# Estimates from a network trained on simulations for real and hypothetical materials

According to ML-r2SCAN, the Zr-Mn-Au compound Zr₆MnAu₂ (space group P6̄2m, hexagonal) has a product of resistivity and electron mean free path along the least favourable axis of 30.2 ×10⁻¹⁶ Ω m². According to ML-r2SCAN, Sc₆As₂SbS₃ (space group C2/m, monoclinic) has a product of resistivity and electron mean free path along the least favourable axis of 24.4 ×10⁻¹⁶ Ω m². At the ML-r2SCAN level, Mg₄SnB₂ (magnesium tin boride) (space group Cm, monoclinic) shows a product of resistivity and electron mean free path along the least favourable axis of 36.4 ×10⁻¹⁶ Ω m². At the ML-r2SCAN+rVV10 level, SiAg2Te2 (space group P63/mmc) shows a product of resistivity and electron mean free path along the least favourable axis of 144 ×10⁻¹⁶ Ω m².